Task: estimate the ML-r2SCAN+rVV10 with HSE06 band edges result for titanium nitride (001) on a calcium zirconate (001) substrate.
Answer: electron barrier 1.2 eV

Q: What does ML-r2SCAN meta-GGA give for melt-quenched amorphous ZrGaWOx (Zr:Ga:W = 55:29:16) (remark: a learned potential made the glass)?
A: The static dielectric constant is 17.

Task: estimate the ML-r2SCAN+U result for Li3NiO8P2 (space group C2/m, monoclinic).
Answer: bulk modulus 90 GPa

Task: estimate the ML-r2SCAN with HSE06 band edges result for NiGe on F-terminated diamond(001) (remark: this method failed a lab check).
Answer: electron barrier 1.7 eV

Q: What does ML-r2SCAN meta-GGA give for Pd and Si on each other's sites in La3Nb2Pd5Si9 (space group I4mm, tetragonal) (charge: 0)?
A: The energy to exchange two nearby atoms is 0.4 eV.

Task: estimate the ML-r2SCAN meta-GGA result for F6NaSnTl (space group P312, trigonal).
Answer: mean electron mass 0.9 m_e

Q: What does ML-r2SCAN+rVV10 give for ordered BaScAgTe0.5SeS1.5 (space group P21/c, monoclinic)?
A: The bulk modulus is 56 GPa.

Q: What does ML-DFT (PBEsol) give for the (012) surface of CuZn4Al (space group Fmmm)?
A: The work function is 4.4 eV.